Machine-learning estimates, not calculations

When a C_{In}-Zr_{In} pair in c-diindium trioxide is calculated with ML-estimated DFT-HSE06 (remark: shallow levels aren't counted), the transition level above valence band (+2/+1) is 2.59 eV.
We ran ML-DFT-HSE06 on a N_{O}-Zn_{Hf} pair in HfZrO4 (hafnium zirconate) (space group Pc) (ordered alloy phase) (remark: shallow levels aren't counted) and found that its transition level above valence band (-1/-3) is 2.55 eV.
When a Sc_{Hf}-Co_{i} pair in monoclinic hafnium(IV) oxide is calculated with ML-predicted DFT-HSE06 (remark: shallow levels aren't counted), the transition level above valence band (0/-1) is 4.32 eV.
We ran estimated DFT-HSE06 on P on O's site next to Zr on Al's site in alpha-Al2O3 (space group R-3c) (remark: shallow levels aren't counted) and found that its transition level above valence band (+2/+1) is 2.37 eV.
We ran ML-DFT-HSE06 on a Ca_{Ga}-V_{Ga} pair in monoclinic gallium sesquioxide (remark: shallow levels aren't counted) and found that its transition level above valence band (-2/-3) is 2.28 eV.
When a Be_{Zr}-Mg_{Zr} pair in m-zirconium(IV) oxide is calculated with surrogate DFT-HSE06 (remark: shallow levels aren't counted), the transition level above valence band (-2/-4) is 2.11 eV.
We ran ML-DFT-HSE06 on Ag on C's site next to B on Si's site in 4H-SiC (space group P63mc) (remark: shallow levels aren't counted) and found that its transition level above valence band (0/-1) is 1.62 eV.
When a vacancy of N next to a vacancy of N in wurtzite GaN (space group P63mc) is calculated with ML-estimated DFT-HSE06 (remark: shallow levels aren't counted), the transition level above valence band (+1/0) is 2.48 eV.
We ran estimated DFT-HSE06 on a K_{Si}-V_{O} pair in quartz (silicon(IV) oxide) (space group P3_221) (remark: shallow levels aren't counted) and found that its transition level above valence band (-1/-2) is 5.06 eV.